Surrogate-model predictions

1. Pb(111)/TaN-terminated ε-TaN-type TaN(0001): surrogate r2SCAN+rVV10 (remark: this method has passed no lab check, and failed one on pairs that react) work of separation 1.08 J/m²
2. Ti(0001)/C54-type TiSi2(010): surrogate r2SCAN+rVV10 (remark: this method has passed no lab check, and failed one on pairs that react) work of separation 4.17 J/m²
3. C2/c Ba2ZnO3(001) on Pm-3m TlBr(100): surrogate r2SCAN+rVV10 work of separation 0.62 J/m²
4. P4bm Ba2TiSi2O8(100)/Pnma SrCO3(100): surrogate r2SCAN+rVV10 work of separation 1.08 J/m²
5. P4/mmm TaRu(110)/Pnnm In4Te3(010): surrogate r2SCAN+rVV10 (remark: this method failed a lab check: work of separation) work of separation 1.94 J/m²
6. Pca21 ZrO2(110)/P-4m2 AlInP2(100) [zincblende (110)]: surrogate r2SCAN+rVV10 work of separation 1.74 J/m²
7. R-3c LaCuO3(01-12)/I4/mcm W2B(001): surrogate r2SCAN+rVV10 work of separation 6.47 J/m²
8. P-3m1 NiTe2(0001)/P6/mmm YCu5(0001): surrogate r2SCAN+rVV10 work of separation 1.83 J/m²
9. P4/mbm V3B2(100) on Cmcm InVO4(011): surrogate r2SCAN+rVV10 (remark: this method failed a lab check: work of separation) work of separation 3.05 J/m²
10. Pmmn Ag3Sn(021) on Pm-3m ScAl3(111): surrogate r2SCAN+rVV10 work of separation 1.98 J/m²
11. Fm-3m Ac(110)/Pnma YScO3(100): surrogate r2SCAN+rVV10 (remark: this method failed a lab check: work of separation) work of separation 1.32 J/m²
12. P63/mmc Ti(0001) on Fd-3m LaRu2(110): surrogate r2SCAN+rVV10 work of separation 4.71 J/m²
13. P42/mnm RuO2(100) on I4/mmm TiGa3(001): surrogate r2SCAN+rVV10 work of separation 3.76 J/m²
14. I4/mcm Mo5Si3(101)/Fm-3m Al(111): surrogate r2SCAN+rVV10 work of separation 3.38 J/m²
15. Ima2 Sr2In2O5(100)/Fm-3m RbH(110): surrogate r2SCAN+rVV10 work of separation 1.69 J/m²
16. Pm-3m LiTl(110)/Pnnm RuAs2(010): surrogate r2SCAN+rVV10 (remark: this method failed a lab check: work of separation) work of separation 1.4 J/m²